HfSe4 (hafnium selenide) in No. 124 | ML-PBEsol + SOC | resistivity ρ at 300 K: 62 μΩ cm
intermetallic Au2CuAl in No. 123 | ML-DFT (r2SCAN) | resistivity ρ at 300 K: 8.0 μΩ cm
Sr2CaGa7Ge3 (strontium calcium gallium germanide) in No. 107 | ML-DFT (r2SCAN) | resistivity ρ at 300 K: 38.3 μΩ cm
PrRh3B2 (praseodymium rhodium boride) in No. 191 | ML-DFT (r2SCAN) | resistivity ρ at 300 K: 34.2 μΩ cm
intermetallic DyMgBi in No. 189 | ML-DFT (r2SCAN) | resistivity ρ at 300 K: 74 μΩ cm
Al2Zn7Fe7 in P4/mmm | ML-DFT-PBEsol | resistivity ρ at 300 K: 22.1 μΩ cm
intermetallic Ca4Mg2CuRu2 in No. 162 | ML-DFT (r2SCAN) | resistivity ρ at 300 K: 27.0 μΩ cm
Ti4BiSb (titanium bismuth antimonide) in No. 107 | ML-DFT (r2SCAN) | resistivity ρ at 300 K: 67 μΩ cm
Al2Si (aluminum silicide) in No. 143 | ML-DFT (r2SCAN) | resistivity ρ at 300 K: 7.6 μΩ cm
Sc4BN in No. 74 | ML-DFT (r2SCAN) | resistivity ρ at 300 K: 56 μΩ cm
Hf6Sc9Tl5N5 in Pm-3m | ML-DFT (r2SCAN) | resistivity ρ at 300 K: 53 μΩ cm
intermetallic LaRh2Zn2 in No. 129 | ML-DFT (r2SCAN) | resistivity ρ at 300 K: 42.1 μΩ cm